Estimates, from a fitted model

For each compound: ML-estimated thermal conductivity [W/(m K)]; ML-estimated highest Γ-point phonon frequency [cm^-1]; ML-estimated hardness [gigapascals]; ML-estimated bulk modulus [GPa]; ML-estimated energy of formation [eV/atom]
AuInS | 1.75, 325, 2.23, 44.5, -0.37
SrBa2Sb2 | 1.36, 128, 1.59, 26.8, -1.2
Ba2Mn6V3Sb36Bi3 | 1.65, 203, 2.19, 53, -0.19
P4/nmm TbORuSe2 | 1.99, 484, 4.43, 95, -1.6
Ge₀.₉₄₅₈Si₀.₀₄₉₈Se | 1.40, 309, 1.50, 34.9, -0.28
Sr₆Pb₃Se₈S | 0.70, 209, 1.69, 43.0, -1.7
TaAgS₂O₇ | 1.45, 1183, 3.71, 39.0, -1.7
SrMgBiS3F | 0.95, 385, 1.97, 51, -1.8